Surrogate-model predictions for known or invented materials (not first-principles results).

LaAlxSc1−xO3 (x = 0.5)/SrZrxSn1−xO3 (x = 0.5) (substrate: SrTiO3(001))
functional: an ML model of a dielectric-dependent hybrid + spin-orbit coupling
remark: this method failed a lab check
VBO (LaAl0.5Sc0.5O3 − SrZr0.5Sn0.5O3): 0.64 eV

MnTaS4 in Pmn21
functional: ML-hybrid DFT (HSE06)
predicted band gap: 0.00 eV

NiPdLiF6 in C2/c
functional: ML-r²SCAN+U
K_0: 75 GPa

V-Ni-Rh compound V2Ni6Rh in C2/m, #12
functional: ML-DFT (r2SCAN)
predicted band gap: 0.00 eV

Si0.0625Ge0.9375/Ge0.9375Sn0.0625 on Ge(110)
functional: ML-HSE06 + spin-orbit coupling
remark: this method failed a lab check
CBO (Ge0.9375Sn0.0625 − Si0.0625Ge0.9375): -0.08 eV

Ba4Mg4HgTe6Se3 in P-1, #2, (121) facet, from the bulk band edges
functional: ML-hybrid DFT (HSE06)
ionization energy: 5.23 eV

amorphous Ta67Ba25Zr8 oxide
functional: ML-r²SCAN+rVV10
remark: a learned potential made the glass
density ρ: 7.01 g/cm³

Sr3SSe2 in P63/mmc, #194
functional: ML-hybrid DFT (HSE06)
predicted band gap: 3.17 eV

CaMn4Al8 in I4/mmm, neutral Ca vacancy, Ca-rich
functional: ML-DFT (r2SCAN)
formation enthalpy: 2.90 eV

cobalt molybdenum telluride (CoMoTe4) in R3m, #160
functional: ML-r²SCAN+rVV10
rigidity modulus: 23.5 GPa

Ce3Zn11Ge2Rh13 in P4mm, #99, (001) facet
functional: ML-DFT (r2SCAN)
surface energy: 1.47 J/m²

cadmium (0001) on bismuth oxide (010) (bismite structure)
functional: ML-r²SCAN+rVV10 with HSE06 band edges
n-type Schottky barrier height: 1.03 eV

ThTi4N6 in Cmcm, (130) surface
functional: an ML model of the study of adsorption in HSE06 (starting from r²SCAN's structures)
CO adsorption energy (HSE06): -1.19 eV

La4Y11S22 in C2/m, (001) surface
functional: ML-r²SCAN+rVV10
surface energy: 0.84 J/m²

magnesium aluminum carbide (MgAl2C2) in P-3m1, #164, beryllium incorporated on the aluminum sublattice, in the growth that favours it most
functional: ML-r²SCAN with HSE06 band edges
remark: further charges may be stable
midgap formation energy: 0.48 eV

amorphous Al56La26Si11Ta7 oxide
functional: ML-DFT (r2SCAN)
remark: a learned potential made the glass
predicted band gap including tail states: 4.23 eV